# Learned estimates of DFT results for known or invented materials (not first-principles results)

We ran ML-r²SCAN+rVV10 on Sn24H24N6O8Te2Zn (P-1) and found that its B0 is 17.7 GPa.
We ran ML-r²SCAN on orthorhombic YPtGaIn (Cmcm) and found that its B0 is 106 GPa.